- TlP<sub>4</sub>N<sub>7</sub> [Pmn2<sub>1</sub>, No. 31]: ML-r²SCAN bulk modulus 112 GPa
- MgTi<sub>5</sub>InO<sub>11</sub> [P2<sub>1</sub>/m, No. 11]: ML-r2SCAN+U bulk modulus 100 GPa
- GdMnBi2 [P4/nmm]: ML-r²SCAN bulk modulus 55 GPa
- TiAu<sub>9</sub>Sn<sub>2</sub> [P4/mmm, No. 123]: ML-r²SCAN bulk modulus 129 GPa
- Mg<sub>2</sub>CoY<sub>2</sub>S<sub>6</sub> [Pc, No. 7]: ML-r²SCAN bulk modulus 71 GPa
- Y<sub>3</sub>Ge<sub>2</sub> [P4/mbm, No. 127]: ML-r²SCAN bulk modulus 75 GPa
- Si23Ni3Pt9Rh [P3m1]: ML-r²SCAN bulk modulus 167 GPa
- Mg<sub>3</sub>Pt [Pnma, No. 62]: ML-r²SCAN bulk modulus 66 GPa
- LiCaN [Pnma, No. 62]: ML-r²SCAN bulk modulus 70 GPa
- LiCa<sub>2</sub>SiO<sub>4</sub>F [P-1, No. 2]: ML-r²SCAN bulk modulus 93 GPa
- Y<sub>4</sub>Pt<sub>3</sub>Zn [Imm2, No. 44]: ML-r²SCAN bulk modulus 96 GPa
- LaCoSi<sub>3</sub> [I4mm, No. 107]: ML-r²SCAN bulk modulus 120 GPa
- Ga<sub>5</sub>Fe<sub>3</sub>Ge<sub>4</sub> [C2, No. 5]: ML-r²SCAN bulk modulus 93 GPa
- Mg<sub>2</sub>ZrSn<sub>2</sub>Se<sub>8</sub> [P4<sub>3</sub>, No. 78]: ML-r2SCAN+rVV10 bulk modulus 44.7 GPa
- La4Bi2Te [I-42d]: ML-r2SCAN+rVV10 bulk modulus 54 GPa
- Mg<sub>3</sub>IrS<sub>6</sub> [P1, No. 1]: ML-r²SCAN bulk modulus 63 GPa
- La<sub>2</sub>Mn<sub>2</sub>Co<sub>2</sub>Sn<sub>4</sub>Pd<sub>3</sub> [Cmcm, No. 63]: ML-r2SCAN+rVV10 bulk modulus 101 GPa
- Cu<sub>2</sub>ZnPbSe<sub>4</sub> [I-4, No. 82]: ML-r²SCAN bulk modulus 60 GPa
- VNi<sub>2</sub>Bi [P4/mmm, No. 123]: ML-r²SCAN bulk modulus 99 GPa
- Mg<sub>2</sub>HgS<sub>3</sub> [Fdd2, No. 43]: ML-r²SCAN bulk modulus 58 GPa
- Zr<sub>2</sub>Pt [I4/mcm, No. 140]: ML-r²SCAN bulk modulus 146 GPa
- Ba<sub>3</sub>In<sub>2</sub> [P4<sub>3</sub>2<sub>1</sub>2, No. 96]: ML-r²SCAN bulk modulus 19.6 GPa
- RuSeO [Cm, No. 8]: ML-r2SCAN+rVV10 bulk modulus 121 GPa
- TiNbTe [P21/m]: ML-r²SCAN bulk modulus 55 GPa
- Ba<sub>2</sub>AlGaCu<sub>2</sub> [P-1, No. 2]: ML-r²SCAN bulk modulus 31.7 GPa
- HfGaTe [P-42m]: ML-r2SCAN+rVV10 bulk modulus 93 GPa
- Sr<sub>3</sub>Zn<sub>4</sub>Sn<sub>2</sub> [C2/m, No. 12]: ML-r²SCAN bulk modulus 41.5 GPa
- CsTi2W2AuO12 [C2/c]: ML-r²SCAN bulk modulus 73 GPa
- Sc2HfNbN4 [P2/m]: ML-r²SCAN bulk modulus 257 GPa
- BaSi<sub>8</sub>Ir<sub>4</sub>S<sub>11</sub> [P-6, No. 174]: ML-r²SCAN bulk modulus 110 GPa
- YZrFe<sub>3</sub>Al [P6<sub>3</sub>mc, No. 186]: ML-r²SCAN bulk modulus 106 GPa
- YCuAsS [P4/nmm, No. 129]: ML-r²SCAN bulk modulus 88 GPa